Estimates, from a fitted model

Table. ML-estimated average atomic volume [Å³ per atom].
CdC5As10H4: 19.21
NdDyO$_{3}$ (No. 63): 14.66
AsO$_{3}$: 12.95
Ag2Be2Si6O15: 12.48
Bi$_{3}$H$_{6}$K$_{5}$O$_{12}$Si: 14.31
LaO$_{0.64}$F$_{0.36}$BiS$_{2}$: 22.6
FeRb$_{4}$Sb$_{3}$C$_{4}$F$_{20}$: 17.08
Er4S3NCl3 (P63mc): 21.8
Cr$_{2}$BaCs$_{2}$O$_{8}$ (No. 166): 18.17
Fe$_{3}$Na$_{2}$P$_{4}$H$_{4}$O$_{16}$: 10.50
Cs$_{3}$Sb$_{1.76}$Bi$_{0.24}$Cl$_{9}$: 33.2
InC$_{2}$H$_{6}$SeCl$_{3}$: 15.88
Mg3Ge2TeN6O19: 13.12
PdP$_{2}$O$_{7}$: 12.32
ScLuEu$_{2}$Te$_{5}$: 32.0
Na2Sn2O3: 17.70
YH$_{6}$Au$_{3}$C$_{6}$N$_{6}$O$_{3}$ (No. 193): 14.54
Al$_{6}$LuRbTe$_{5}$O$_{24}$: 12.35
Nb2W0.32Te3.68O13: 14.82
SnSmO$_{4}$Cl: 16.22
Ge$_{8}$Ru$_{11}$: 14.23
GaZn$_{3}$Na$_{3}$P$_{4}$: 20.0
Si$_{2}$Ag$_{4}$PtS$_{7}$: 20.4
Na3TiInGe2O9: 13.20
YC$_{4}$Se$_{2}$N$_{3}$O$_{12}$F$_{14}$: 14.45
Ta10Sn2Pt2W: 17.72
La2Ag2O2Te0.75Se0.25S: 20.0
NiIn$_{3}$: 20.6
LaB$_{4}$BrO$_{8}$: 13.26
TiNa$_{2}$GeS$_{5}$: 22.4
Li$_{0.03}$Na$_{0.97}$BeSi$_{3}$O$_{8}$ (No. 62): 12.08
Be$_{2}$Pr$_{2}$SiO$_{7}$: 11.43